Estimated by a model fitted to DFT

We ran estimated r2SCAN+rVV10 on a ThGe(100)/hexagonal cadmium sulfide (10-10) stack (remark: this method failed a lab check: work of separation) and found that its work per unit area to separate the interface into two free surfaces is 1.07 J/m2.

When Im-3m Cs(100) on I4/mmm Pa(110) is calculated with estimated r2SCAN+rVV10, the work per unit area to separate the interface into two free surfaces is 0.68 J/m2.

When P4/nmm InBi(001) on I41/amd Mo2N(101) is calculated with estimated r2SCAN+rVV10, the work per unit area to separate the interface into two free surfaces is 2.2 J/m2.

We ran estimated r2SCAN+rVV10 on a tantalum(111)/rhombohedral indium monoselenide (0001) stack (remark: this method failed a lab check: work of separation) and found that its work per unit area to separate the interface into two free surfaces is 2.05 J/m2.